{"formula": "Na3PS4", "sg": "Pnma", "case": "(100) surface", "xc": "ML-DFT (r2SCAN)", "surface energy [J m-2]": 0.28}
{"formula": "Hf3TiIn3Ga", "sg": "I41/a", "case": "(112) surface", "xc": "ML-DFT (r2SCAN)", "surface energy [J m-2]": 1.47}
{"formula": "FrPbSBr3Cl5", "sg": "P-1", "case": "(01-2) surface", "xc": "ML-r2SCAN+rVV10", "surface energy [J m-2]": 0.17}
{"formula": "AlSiSe", "sg": "P63mc", "case": "(11-26) surface", "xc": "ML-r2SCAN+D4", "surface energy [J m-2]": 0.93}
{"formula": "Pd2AuSi4", "sg": "R-3m", "case": "(10-17) surface", "xc": "ML-DFT (r2SCAN)", "surface energy [J m-2]": 0.94}
{"formula": "Na6MgHf3Sn2O8(PO4)4", "sg": "P1", "case": "(1-10) surface", "xc": "ML-r2SCAN+rVV10", "surface energy [J m-2]": 1.16}
{"formula": "LaRuSn4", "sg": "Cmcm", "case": "(132) surface", "xc": "ML-DFT (r2SCAN)", "surface energy [J m-2]": 0.82}
{"formula": "Y2CaSb2Se", "sg": "P4/nmm", "case": "(001) surface", "xc": "ML-DFT (r2SCAN)", "surface energy [J m-2]": 0.43}
{"formula": "AgZn2InS4", "sg": "Pmn21", "case": "(110) surface", "xc": "ML-r2SCAN+rVV10", "surface energy [J m-2]": 0.51}
{"formula": "NbP", "sg": "I41md", "case": "(103) surface", "xc": "ML-DFT (PBEsol)", "surface energy [J m-2]": 2.49}
{"formula": "CoPd2Ge2", "sg": "I4/mmm", "case": "(001) surface", "xc": "ML-DFT (r2SCAN)", "surface energy [J m-2]": 1.08}
{"formula": "Ba8Ca15TiO32", "sg": "C2/m", "case": "(20-1) surface", "xc": "ML-DFT (r2SCAN)", "surface energy [J m-2]": 0.72}
{"formula": "BaPr2CaO5", "sg": "Immm", "case": "(015) surface", "xc": "ML-DFT (r2SCAN)", "surface energy [J m-2]": 0.89}
{"formula": "ScZr5C6", "sg": "C2/m", "case": "(310) surface", "xc": "ML-DFT (r2SCAN)", "surface energy [J m-2]": 1.76}
{"formula": "SrMnC2O6", "sg": "I-42m", "case": "(001) surface", "xc": "ML-r2SCAN+U", "surface energy [J m-2]": 0.66}
{"formula": "Ag3Hg2In3Se8", "sg": "P21", "case": "(010) surface", "xc": "ML-DFT (r2SCAN)", "surface energy [J m-2]": 0.26}